Surrogate-model predictions

orthorhombic NbB(010) on tetragonal ScVO4(101) was studied in surrogate r2SCAN+rVV10 (remark: this method failed a lab check: work of separation), where its interfacial work of separation equals 2.3 J m-2.
rhombohedral NaInSe2(10-11) on rhombohedral TlBiS2(0001) was studied in surrogate r2SCAN+rVV10, where its interfacial work of separation equals 0.5 J m-2.
Within surrogate r2SCAN+rVV10, a Sr(001)/HfC(001) stack (remark: this method has passed no lab check, and failed one on pairs that react) is found to have an interfacial work of separation of 1.2 J m-2.
Within surrogate r2SCAN+rVV10, Fm-3m PbF2(111) on Cmm2 V2MoO8(010) is found to have an interfacial work of separation of 0.9 J m-2.
Within surrogate r2SCAN+rVV10, Pm-3m BaMoO3(111) on Fm-3m Au(100) is found to have an interfacial work of separation of 2.7 J m-2.
Within surrogate r2SCAN+rVV10, an Al3Sc(111)/Mo2N(101) stack (remark: this method has passed no lab check, and failed one on pairs that react) is found to have an interfacial work of separation of 3.2 J m-2.
cubic ZnS(110) on rhombohedral Bi2GeTe4(0001) was studied in surrogate r2SCAN+rVV10, where its interfacial work of separation equals 0.3 J m-2.
Within surrogate r2SCAN+rVV10, cubic LaH2(111) on rock-salt ThP(100) is found to have an interfacial work of separation of 1.3 J m-2.
Within surrogate r2SCAN+rVV10, cubic YB6(111) on cubic YZn(110) is found to have an interfacial work of separation of 2.3 J m-2.
Within surrogate r2SCAN+rVV10, R-3m Ca2Pt3O8(0001) on P6222 CrSi2(10-10) is found to have an interfacial work of separation of 2.5 J m-2.
Within surrogate r2SCAN+rVV10, hexagonal Hf(0001) on hexagonal Zn(0001) is found to have an interfacial work of separation of 2.9 J m-2.
Within surrogate r2SCAN+rVV10, hexagonal CuS(0001) on rhombohedral Sb(0001) is found to have an interfacial work of separation of 0.7 J m-2.
rhombohedral Bi(01-12) on cubic ScAl3(111) was studied in surrogate r2SCAN+rVV10, where its interfacial work of separation equals 1.4 J m-2.
orthorhombic NiSi(011) on orthorhombic AlGaN2(010) [wurtzite (10-10)] was studied in surrogate r2SCAN+rVV10 (remark: this method failed a lab check: work of separation), where its interfacial work of separation equals 3 J m-2.
Within surrogate r2SCAN+rVV10, monoclinic NbSe3(001) on fcc Au(100) is found to have an interfacial work of separation of 1 J m-2.
hexagonal Ru2B3(10-12) on MAX-phase Ti2AlN(10-10) was studied in surrogate r2SCAN+rVV10, where its interfacial work of separation equals 3.9 J m-2.